Surrogate-model predictions.

Task: estimate the ML-r²SCAN with HSE06 band edges result for $\mathrm{F_{O}}$ in O$_{12}$Sc$_{5}$Y$_{3}$ [Pmna] (remark: further charges may be stable).
Answer: (0/+) thermodynamic transition level above the valence band edge 4.95 eV

Q: What does ML-r²SCAN with HSE06 band edges give for $\mathrm{V_{O}}$ in O$_{4}$Y$_{2}$Zn [Fd-3m] (remark: further charges may be stable)?
A: The (0/+) thermodynamic transition level above the valence band edge is 3.35 eV.

Task: estimate the ML-DD-RSH-CAM result for $\mathrm{V_{Sn}}$ in orthorhombic dicalcium stannide (remark: further charges may be stable).
Answer: (0/+) thermodynamic transition level above the valence band edge 0.29 eV

Q: What does ML-HSE give for $\mathrm{H_{i}}$ in Li$_{4}$O$_{5}$W [P-1] (remark: further charges may be stable)?
A: The (0/+) thermodynamic transition level above the valence band edge is 4.00 eV.

Q: What does ML-HSE give for $\mathrm{Gd_{Ni}}$ in NiMoO$_{4}$ (nickel(II) molybdate) [C2/m] (remark: further charges may be stable; 4f levels left out)?
A: The (0/+) thermodynamic transition level above the valence band edge is 3.24 eV.

Task: estimate the ML-r²SCAN with HSE06 band edges result for $\mathrm{H_{i}}$ in Ca$_{6}$O$_{15}$Pd$_{5}$ [C2] (remark: further charges may be stable).
Answer: (0/+) thermodynamic transition level above the valence band edge 1.61 eV

Q: What does ML-r²SCAN with HSE06 band edges give for $\mathrm{Nb_{Ti}}$ in Ca$_{7}$MgO$_{40}$Ti$_{16}$ [Fmm2] (remark: further charges may be stable)?
A: The (0/+) thermodynamic transition level above the valence band edge is 4.00 eV.

Q: What does ML-r²SCAN with HSE06 band edges give for $\mathrm{N_{O}}$ in YScO$_{3}$ (yttrium orthoscandate) [Pnma] (remark: further charges may be stable)?
A: The (0/+) thermodynamic transition level above the valence band edge is 1.84 eV.

Task: estimate the ML-r²SCAN with HSE06 band edges result for interstitial F in Sc2Cd3Si3F24 [R-3] (remark: further charges may be stable).
Answer: (0/+) thermodynamic transition level above the valence band edge 1.18 eV

Q: What does ML-HSE give for $\mathrm{V_{Sr}}$ in As$_{4}$Be$_{4}$MgSr [P-3m1] (remark: further charges may be stable)?
A: The (0/+) thermodynamic transition level above the valence band edge is 0.01 eV.

Q: What does ML-r²SCAN with HSE06 band edges give for $\mathrm{As_{Se}}$ in ordered CaSe$_{0.2}$S$_{0.8}$ [C2/m] (remark: further charges may be stable)?
A: The (0/+) thermodynamic transition level above the valence band edge is 0.47 eV.

Q: What does ML-r²SCAN+rVV10 with HSE06 band edges give for S on O's site in C3H4AuN2O3 [P-1] (remark: further charges may be stable)?
A: The (0/+) thermodynamic transition level above the valence band edge is 0.55 eV.

Task: estimate the ML-r²SCAN+rVV10 with HSE06 band edges result for interstitial Cs in CsGaP2 [Cmme] (remark: further charges may be stable).
Answer: (0/+) thermodynamic transition level above the valence band edge 1.43 eV

Q: What does ML-r²SCAN+rVV10 with HSE06 band edges give for $\mathrm{O_{Sb}}$ in Ba$_{3}$NSb [P6$_{3}$/mmc] (remark: further charges may be stable)?
A: The (0/+) thermodynamic transition level above the valence band edge is 0.76 eV.

Task: estimate the ML-HSE result for $\mathrm{Mg_{Cu}}$ in CuGaS$_{2}$ (copper gallium disulfide) [I-42d] (remark: further charges may be stable).
Answer: (0/+) thermodynamic transition level above the valence band edge 2.15 eV

Task: estimate the ML-HSE result for interstitial H in LuSbO4 [P21/c] (remark: further charges may be stable).
Answer: (0/+) thermodynamic transition level above the valence band edge 3.97 eV